{"compound": "Ti2Pd3 on top of H-terminated diamond(110)", "method": "ML-r2SCAN meta-GGA", "interfacial energy per unit area (γ_int) [J m-2]": 0.66}
{"compound": "Hf5Ga3 on top of β-Ga2O3(010)", "method": "ML-r2SCAN meta-GGA", "interfacial energy per unit area (γ_int) [J m-2]": -1.04}
{"compound": "SrSi on top of β-Ga2O3(100)", "method": "ML-r2SCAN meta-GGA", "interfacial energy per unit area (γ_int) [J m-2]": -3.10}
{"compound": "ZrB2 on top of GaSb(001)", "method": "ML-r2SCAN meta-GGA", "interfacial energy per unit area (γ_int) [J m-2]": 1.95}
{"compound": "YGe on top of ZnTe(110)", "method": "ML-r2SCAN meta-GGA", "interfacial energy per unit area (γ_int) [J m-2]": -0.26}
{"compound": "WIr3 on top of Si(111), with Te segregated at the interface", "method": "ML-r2SCAN meta-GGA", "interfacial energy per unit area (γ_int) [J m-2]": 0.51}
{"compound": "RhO2 on top of H-terminated diamond(001)", "method": "ML-r2SCAN meta-GGA", "interfacial energy per unit area (γ_int) [J m-2]": 1.33}
{"compound": "Zr3Si2 on ZnTe(001)", "method": "ML-r2SCAN meta-GGA", "interfacial energy per unit area (γ_int) [J m-2]": 0.46}
{"compound": "IrO2 on diamond(111)", "method": "ML-r2SCAN meta-GGA", "interfacial energy per unit area (γ_int) [J m-2]": 2.37}
{"compound": "ErSb on top of 4H-SiC(0001)", "method": "ML-r2SCAN meta-GGA", "interfacial energy per unit area (γ_int) [J m-2]": 1.76}
{"compound": "MoSi2 on top of InP(110)", "method": "ML-r2SCAN meta-GGA", "interfacial energy per unit area (γ_int) [J m-2]": 1.83}
{"compound": "PdGe on top of InP(110)", "method": "ML-r2SCAN meta-GGA", "interfacial energy per unit area (γ_int) [J m-2]": 0.74}
{"compound": "Mg on top of AlSb(001)", "method": "ML-r2SCAN meta-GGA", "interfacial energy per unit area (γ_int) [J m-2]": 0.19}
{"compound": "Ti2Pd3 on 4H-SiC(000-1)", "method": "ML-r2SCAN meta-GGA", "interfacial energy per unit area (γ_int) [J m-2]": 1.50}
{"compound": "LaC2 on top of diamond(001)", "method": "ML-r2SCAN meta-GGA", "interfacial energy per unit area (γ_int) [J m-2]": 3.58}
{"compound": "PdH on top of Si(110), with Er segregated at the interface", "method": "ML-r2SCAN meta-GGA", "interfacial energy per unit area (γ_int) [J m-2]": -1.39}
{"compound": "ZrNi3 on top of β-Ga2O3(100)", "method": "ML-r2SCAN meta-GGA", "interfacial energy per unit area (γ_int) [J m-2]": -1.00}
{"compound": "Pt5Ga3 on top of Si(110)", "method": "ML-r2SCAN meta-GGA", "interfacial energy per unit area (γ_int) [J m-2]": -0.43}
{"compound": "VNi3 on top of H-terminated diamond(001)", "method": "ML-r2SCAN meta-GGA", "interfacial energy per unit area (γ_int) [J m-2]": 2.64}
{"compound": "Pd2Si on top of 6H-SiC(000-1)", "method": "ML-r2SCAN meta-GGA", "interfacial energy per unit area (γ_int) [J m-2]": 1.84}
{"compound": "Ca2In on top of AlAs(110)", "method": "ML-r2SCAN meta-GGA", "interfacial energy per unit area (γ_int) [J m-2]": -0.65}
{"compound": "Hf3Rh5 on top of CdSe(000-1)", "method": "ML-r2SCAN meta-GGA", "interfacial energy per unit area (γ_int) [J m-2]": 0.66}
{"compound": "Pd2Si on top of ZnS(001)", "method": "ML-r2SCAN meta-GGA", "interfacial energy per unit area (γ_int) [J m-2]": 1.34}
{"compound": "Nb6C5 on top of BeTe(001)", "method": "ML-r2SCAN meta-GGA", "interfacial energy per unit area (γ_int) [J m-2]": 1.35}
{"compound": "V2Ga5 on top of SiGe(110)", "method": "ML-r2SCAN meta-GGA", "interfacial energy per unit area (γ_int) [J m-2]": 1.02}
{"compound": "YTe on Ga2AsP(001)", "method": "ML-r2SCAN meta-GGA", "interfacial energy per unit area (γ_int) [J m-2]": -0.14}
{"compound": "ScGa2 on top of InGaAs2(110)", "method": "ML-r2SCAN meta-GGA", "interfacial energy per unit area (γ_int) [J m-2]": 0.43}
{"compound": "Na on top of InP(110)", "method": "ML-r2SCAN meta-GGA", "interfacial energy per unit area (γ_int) [J m-2]": -0.63}
{"compound": "Sc5Sn3 on Si(001)", "method": "ML-r2SCAN meta-GGA", "interfacial energy per unit area (γ_int) [J m-2]": 0.31}
{"compound": "TiNiGa on top of Ge(001)", "method": "ML-r2SCAN meta-GGA", "interfacial energy per unit area (γ_int) [J m-2]": 0.80}
{"compound": "HfPd3 on top of Si(111)", "method": "ML-r2SCAN meta-GGA", "interfacial energy per unit area (γ_int) [J m-2]": 0.80}
{"compound": "PtSn2 on top of CdSe(10-10)", "method": "ML-r2SCAN meta-GGA", "interfacial energy per unit area (γ_int) [J m-2]": 0.65}